Machine-learning estimates, not calculations

Formula & Theory & Remark & Work of separation [J/m²] \\
\hline
HfTe2(0001)/bcc W(111) & ML-estimated r²SCAN+rVV10 & - & 1.55 \\
HfGe2(001)/PrPt2(110) & ML-estimated r²SCAN+rVV10 & - & 2.96 \\
LaLuO3(100)/CaS(100) & ML-estimated r²SCAN+rVV10 & - & 0.82 \\
La2BiO2(101)/CaAg(111) & ML-estimated r²SCAN+rVV10 & - & 1.56 \\
P4/mmm CoPt(001) on Fd-3m SrPd2(100) & ML-estimated r²SCAN+rVV10 & - & 2.8 \\
CoSn2(101)/HfRu(100) & ML-estimated r²SCAN+rVV10 & - & 3.51 \\
Nb2B3(010)/BiCuS2(001) & ML-estimated r²SCAN+rVV10 & this method failed a lab check: work of separation & 2.76 \\
Fm-3m HfC(100) on Pnma HfSi(001) & ML-estimated r²SCAN+rVV10 & - & 2.4 \\
V3Si(111)/ScPd3(111) & ML-estimated r²SCAN+rVV10 & - & 3.58 \\
LaNi2(111)/YRh2(111) & ML-estimated r²SCAN+rVV10 & - & 3.94 \\
YP(100)/KSmS2(10-14) & ML-estimated r²SCAN+rVV10 & this method failed a lab check: work of separation & 0.5 \\
hexagonal NbN(10-10)/InGaO3(11-20) & ML-estimated r²SCAN+rVV10 & this method failed a lab check: work of separation & 1.11 \\